ML-r2SCAN with HSE06 band edges gives ZnO(0001) covered by CoAl (remark: this method failed a lab check) a Schottky barrier to the conduction band of -0.8 eV.